Learned estimates of DFT results for known or invented materials (not calculations)

[ML-HSE] SiSe₃ (P2₁/m), P dopant on a Se site (remark: further charges may be stable): E(0/−1) - E_VBM = 0.94 eV
[ML-r²SCAN] GaMnPdAu (F-43m): shear modulus G = 22.3 GPa
[ML-r2SCAN+rVV10] C₂₄H₁₆N₂ (Cm): effective mass of electrons = 4.3 m_0
[ML-r²SCAN] Co–B–P glass (55 at.% Co, 16 at.% B and 29 at.% P) (remark: a learned potential made the glass; the modulus is about 15% above a fully relaxed glass's): modulus of elasticity = 177 GPa
[ML-r²SCAN] Na₃Sc₃TeS₈(11-20) surface (R-3m): surface formation energy = 0.52 J/m^2
[ML-r2SCAN+rVV10] CH₅NTeZn (Pbca): formation energy from the elements = -0.27 eV atom⁻¹
[ML-r2SCAN+rVV10 with HSE06 band edges] Ni(001)/BaO-ended cubic perovskite-type BaSnO₃(001): electron injection barrier = -0.28 eV
[ML-HSE] MgZnTeSe (R3m), Li dopant on a Mg site (remark: further charges may be stable): E(0/−1) - E_VBM = 0.13 eV
[ML-r²SCAN] crystalline Ti3Ru on amorphous ZrO2 with 2 O/nm² between them (remark: a learned potential made the glass; this method failed a lab check): metal gate effective work function = 3.58 eV
[ML-r²SCAN] Ba₄ZrTi₃O₁₂ (P-1): incompressibility = 138 GPa
[ML-r2SCAN with HSE06 band edges] barium metaniobate (Pbam), Gd dopant on a Ba site, in the growth that favours it most (remark: further charges may be stable): energy of defect formation with the Fermi level at the gap centre = -0.99 eV
[ML-r2SCAN+rVV10] RbAgH2Cl4 (I222): effective mass of electrons = 0.47 m_0
[ML-r2SCAN+rVV10] Sn₈Zn₁₅PtSe₁₆S₈ (P1): shear modulus G = 20.5 GPa
[ML-r²SCAN] Ca₃Al₄In₂ (C2/m): incompressibility = 48.0 GPa
[ML-HSE] AgInGeS4 (I-4): high-frequency dielectric constant = 5.44
[ML-r2SCAN+rVV10] Ga–Si–Se glass (21 at.% Ga, 29 at.% Si and 50 at.% Se) (remark: a learned potential made the glass): mass density ρm = 3.97 g cm⁻³
[ML-r²SCAN] Be₂Fe deposited on Si(110): specific interfacial energy = 1.69 J/m^2
[ML-r²SCAN] Ni₈Al₂Si (C2/m): incompressibility = 204 GPa
[ML-r²SCAN] Tl₂BaBe₂F₈ (R-3m), Tl and Be on each other's sites, charge: 0: energy cost of swapping two nearby atoms = 2.38 eV
[ML-r²SCAN] Hf₈Ti₄Co₃Si₃ (I422): estimated band-gap energy = 0.00 eV
[ML-HSE] LaCrZr₂S₆ (C2/m): estimated band-gap energy = 0.08 eV
[ML-r2SCAN+rVV10 with HSE06 band edges] Sr₂Ta₂O₇(010) with a tetragonal YSi₂(103) overlayer (remark: this method failed a lab check): electron injection barrier = 0.09 eV
[ML-r2SCAN with HSE06's shift] Al₀.₄₈Te₀.₄₃Nb₀.₀₉Ox glass (remark: a learned potential made the glass; this method failed a lab check): estimated optical band gap (Tauc) = 3.94 eV
[ML-r²SCAN] NaCa₉NbBi₄O₂₂(001) surface (Cmcm): surface formation energy = 1.02 J/m^2